# Values estimated by a neural network for possibly hypothetical materials (not calculations)

[ML-r²SCAN+rVV10 with HSE06 band edges] PdHg(110)/Cu2SnS3(010) contact (remark: this method failed a lab check): electron Schottky barrier = -0.02 eV
[ML-r²SCAN+rVV10 with HSE06 band edges] Pd4S(100)/GaP(110) contact (remark: this method failed a lab check): electron Schottky barrier = 1.32 eV
[ML-r²SCAN+rVV10 with HSE06 band edges] WSi2(001)/Sb2Se3(101) contact (remark: this method failed a lab check): electron Schottky barrier = 0.55 eV
[ML-r²SCAN+rVV10 with HSE06 band edges] TiC(100)/AlAs(110) contact (remark: this method failed a lab check): electron Schottky barrier = 0.82 eV